Estimated by a model fitted to DFT

crystal; space group; case; method; remark; result
wurtzite GaN; -; H_i defect and a single Nb atom replacing Ga side by side; surrogate HSE06; shallow levels aren't counted; +1/0 thermodynamic level (from VBM) 2.57 eV
ferroelectric orthorhombic HfO2; -; first-neighbour pair formed by Ta on the Hf sublattice and an extra Mn atom between lattice sites; ML-predicted HSE06; shallow levels aren't counted; thermodynamic +4/+3 level above the valence band 2.06 eV
zinc-blende GaAs; -; substitutional Mn on the Ga site directly beside an extra H atom between lattice sites; surrogate HSE06; -; binding energy when E_F lies at the valence band's top 0.44 eV
θ-Al2O3; -; Li_Al-Mn_Al pair; ML-HSE06; -; binding energy (positive if they attract) (Fermi level at mid-gap) 0.17 eV
HfSiO4; I41/amd; nearest-neighbour configuration of one Lu atom in place of a host Si atom and an interstitial N atom; ML-predicted HSE06; shallow levels aren't counted; thermodynamic charge transition level (+3/+2) from the valence band 0.14 eV
2H-WS2; P63/mmc; arsenic on the sulfur site paired with substitutional chlorine on the sulfur sublattice; ML-estimated HSE06; -; binding energy (positive if they attract) (As_S(-1) + Cl_S(+1) → As_S–Cl_S(0)) 0.54 eV
In0.5Ga0.5As, with In and Ga in alternate (001) planes (the real alloy is mostly random); -; extra N atom between lattice sites paired with interstitial Li at nearest-neighbour distance; estimated HSE06; shallow levels aren't counted; +1/0 charge-state transition energy above the VBM 0.07 eV
α-quartz SiO2; -; Cu at a site normally held by Si adjacent to S substituting for O; ML-estimated HSE06; -; pair binding energy at total charge -1 3.71 eV
bixbyite Y2O3; -; Fe_Y substitutional defect and the S-on-O substitution on neighbouring sites; ML-HSE06; -; binding energy of the pair in charge state -1 1.03 eV
rutile SnO2; -; Ca on Sn's site next to P on O's site; surrogate HSE06; -; binding energy in the neutral charge state 3.61 eV
litharge-type SnO; -; Mg in interstitial configuration, q = +2; surrogate r2SCAN; -; migration enthalpy 0.69 eV
anatase TiO2; -; 1NN complex of Nb occupying one Ti site with the C interstitial; ML-predicted HSE06; -; binding energy of the +3 complex -0.03 eV